Estimates, from a fitted model

# ML-estimated electrical resistivity ρ [μΩ-cm]; ML-estimated average volume per atom [Å³ per atom]; ML-estimated heat of formation [eV/atom]; ML-estimated melting point [K]; ML-estimated bulk modulus [GPa]
DyBi2 | 56 29.1 -0.68 1338 59
TbFe9Si4 | 115 12.78 -0.36 1613 165
Eu2Ho3CoAg2As6 | 219 22.4 -1.0 1548 65
SrFeNiAs2 | 96 18.97 -0.65 1334 61
CrZr4Bi2 | 206 22.3 -0.47 1691 97
Nd3Si4Ge10Ru29 | 160 14.83 -0.36 1848 215
Ta7Ni3B8 | 41.5 10.81 -0.72 2629 290
LuGeMg | 68 21.1 -0.69 1744 74
NbTiCuC (P63/mmc) | 57 13.06 -0.49 1884 175
PrSiP2Pt2 | 127 17.80 -1.0 1709 147
Cr0.51Fe1.49As | 351 12.94 -0.20 1297 135
YNi2Sn | 79 16.85 -0.56 1555 112
Ca2LiErSi2 | 107 23.2 -0.60 1501 54
SrFe2P1.57Si0.43 | 91 16.51 -0.74 1626 87
HfNb2 | 53 19.53 -0.05 2130 140
Na0.3Li0.7 | 10.8 26.5 -0.01 398 9.8
CaRuSb3 | 124 24.1 -0.52 1301 70
Ge2AsRh5 | 130 14.17 -0.53 1512 198
YZr5Ag3Au2 | 55 20.5 -0.36 1496 113
BePt (Pm-3m, #221) | 13.8 11.24 -0.71 2086 228
Ir3Se | 109 15.70 0.08 1742 186
NdVSb3 | 101 24.1 -0.65 1383 82
Fe6Sn5 | 186 16.88 -0.04 1236 87
Zr2CO | 30.5 12.60 -2.1 2960 216
AsRu2 | 174 14.13 -0.17 1643 219
Co0.69Mn0.31 | 17.2 12.01 -0.11 1621 153
ZrAu2 | 79 18.28 -0.62 1910 157
Sr2N0.95O0.05 | 26.7 29.6 -0.76 1239 33.6
Ta1.7V0.3Co0.97 | 76 15.08 -0.18 1885 227
Hf10Mg7 | 41.9 22.5 -0.03 1487 72
TbGa2Rh2C | 69 15.16 -0.66 1532 155
ScNb4Te8 | 256 25.6 -0.74 1637 68